{"formula": "Zr2TiO6 (110)", "sg": "P21/c", "xc": "ML-r²SCAN+rVV10", "ionisation energy [eV]": 7.05}
{"formula": "MgCoRhS4 (103)", "sg": "Imma", "xc": "ML-DFT (r2SCAN)", "ionisation energy [eV]": 5.23}
{"formula": "K8Ag8YBi7Cl40 (201)", "sg": "P-1", "xc": "ML-DFT (r2SCAN)", "ionisation energy [eV]": 6.39}
{"formula": "Rb2C(SeO3)2 (01-15)", "sg": "R-3m", "xc": "ML-r²SCAN+rVV10", "ionisation energy [eV]": 5.71}